Machine-learning estimates, not calculations

{"formula": "alpha-Al2O3", "sg": "R-3c", "case": "Br on O's site next to Ga on O's site", "xc": "ML-HSE06", "binding energy of the complex (p-type limit, E_F = E_v, isolated defects minus complex) [eV]": -1.44}
{"formula": "4H-SiC", "case": "Cl_C–Bi_Si pair", "xc": "surrogate HSE06", "binding energy of the complex ((Bi_Si-Cl_C)^4+ from Bi_Si^+ + Cl_C^3+, isolated defects minus complex) [eV]": -1.44}
{"formula": "wurtzite AlN", "sg": "P63mc", "case": "Ba on Al's site next to Be on Al's site", "xc": "ML-predicted HSE06", "binding energy of the complex (n-type limit, E_F = E_c, isolated defects minus complex) [eV]": -0.02}
{"formula": "diamond cubic Si", "case": "H_i–F_Si pair", "xc": "surrogate HSE06", "binding energy of the complex ((F_Si-H_i)^2+ from F_Si^+ + H_i^+, isolated defects minus complex) [eV]": 2.18}
{"formula": "polar orthorhombic HfO2", "sg": "#29", "case": "O_i–Cu_Hf pair", "xc": "ML-estimated HSE06", "binding energy of the complex ((Cu_Hf-O_i)^+ from Cu_Hf^- + O_i^2+, isolated defects minus complex) [eV]": 1.88}
{"formula": "bixbyite In2O3", "sg": "Ia-3", "case": "Ag on In's site next to interstitial F", "xc": "ML-estimated HSE06", "binding energy of the complex (neutral pair from neutral constituents, isolated defects minus complex) [eV]": 0.58}
{"formula": "wurtzite ZnO", "sg": "#186", "case": "Cu_i–Zr_Zn pair", "xc": "estimated HSE06", "binding energy of the complex (neutral pair from neutral constituents, isolated defects minus complex) [eV]": -0.48}
{"formula": "ordered Hf0.5Zr0.5O2", "sg": "#7", "case": "Y_Hf–Ba_Hf pair, ordered mixed crystal", "xc": "ML-HSE06", "binding energy of the complex ((Ba_Hf-Y_Hf)^+ from Ba_Hf^+ + Y_Hf^0, isolated defects minus complex) [eV]": 0.28}